Surrogate-model predictions

ML-HSE06 run on HfZrO4 (space group Pc), Se occupying one O site in the first coordination shell of substitutional Sr on the Hf site, an ordered alloy (remark: shallow levels aren't counted) finished: transition level below conduction band (+2/0) = 3.85 eV
ML-HSE06 run on monoclinic HfO2 (space group P21/c), defect pair of substitutional tin on the hafnium site and vanadium at an interstitial site (remark: shallow levels aren't counted) finished: transition level ε(2+/+) measured down from the CBM = 2.55 eV
ML-predicted HSE06 run on monoclinic Ga2O3, first-neighbour pair formed by Cr at an interstitial site and In substituting for Ga (remark: shallow levels aren't counted) finished: +3/+2 transition level relative to the CBM (downward) = 2.85 eV
surrogate HSE06 hybrid DFT run on rutile TiO2 (space group P42/mnm), Ca on Ti's site next to interstitial vanadium (V, which isn't a vacancy) (remark: shallow levels aren't counted) finished: (3+/+) charge transition level below the CBM = 2.95 eV